# Approximate values from a learned model for known or invented materials

| crystal | symmetry | theory | elastic constant C13 [GPa] |
|---|---|---|---|
| MoZn2 | P4/mmm | ML-r²SCAN | 115 |